Values estimated by a neural network for possibly hypothetical materials (not first-principles results)

| compound | theory | remark | electron barrier from 4H-SiC into Er0.6Zr0.4O1.03N0.44 [eV] |
|---|---|---|---|
| a-Er0.6Zr0.4O1.03N0.44/4H-SiC gate stack | ML-r2SCAN with hybrid band edges | a learned potential made the glass; this method failed a lab check; 4f levels left out | -0.18 |